Surrogate-model predictions (not first-principles results):

cubic CuCl(110) on top of tetragonal AgYTe$_{2}$(001), coincidence cell 2 / ML-r2SCAN+rVV10 (remark: this method failed a lab check) / separation work 0.56 J m-2
tetragonal CuAlTe$_{2}$(001) on top of cubic SrSe(100) / ML-r2SCAN+rVV10 (remark: this method failed a lab check) / separation work 0.23 J m-2